{"formula": "non-crystalline Ti19.7Si9.8B5.6O59.7N5.2", "xc": "ML-DFT (r2SCAN)", "remark": "a learned potential made the glass", "static dielectric constant ε0": 13}